Cu(111) on CaTiO3(100) (orthorhombic perovskite structure); ML-r2SCAN+rVV10 with HSE06 band edges; Φ$_{Bn}$: 0.21 eV
CuZn(110)/CdF$_2$(111); ML-r2SCAN+rVV10 with HSE06 band edges; Φ$_{Bn}$: 0.43 eV
Ag(111) on PbWO4(001) (scheelite structure); ML-r2SCAN+rVV10 with HSE06 band edges; Φ$_{Bn}$: 1.20 eV
Pd(001)/AlN(10$\bar{1}$0); ML-r2SCAN+rVV10 with HSE06 band edges; Φ$_{Bn}$: 3.61 eV
Ti(0001) on SrO-ended SrTiO3(001) (cubic perovskite structure); ML-r2SCAN+rVV10 with HSE06 band edges; Φ$_{Bn}$: 0.01 eV
NiAl(110)/Sr-terminated SrZrO$_3$(101); ML-r2SCAN+rVV10 with HSE06 band edges; Φ$_{Bn}$: 1.29 eV
Cu(001)/MgCO$_3$(10$\bar{1}$4); ML-r2SCAN+rVV10 with HSE06 band edges; Φ$_{Bn}$: 2.53 eV
Au(001)/ThO$_2$(111); ML-r2SCAN+rVV10 with HSE06 band edges; Φ$_{Bn}$: 3.19 eV